* amorphous Ta54Bi36Co10 oxide: ML-r²SCAN+rVV10 (remark: a learned potential made the glass) density 8.07 g/cm³
* a-SiO2-MgO (molar ratio 63:37): ML-r²SCAN+rVV10 (remark: a learned potential made the glass) density 2.59 g/cm³
* a-Ge32Te29As28Se11: ML-r²SCAN+rVV10 (remark: a learned potential made the glass) density 5.11 g/cm³
* amorphous B40Ge38Te16Mo6 oxide: ML-r²SCAN+rVV10 (remark: a learned potential made the glass) density 3.62 g/cm³